Rough figures, taken from calculations and perturbed at random

## BN in P63/mmc, Ta in interstitial configuration, q = +2, hexagonal, unpaired electrons: 3
approximate r2SCAN results
migration barrier (within the (0 0 1) plane): 1.51 eV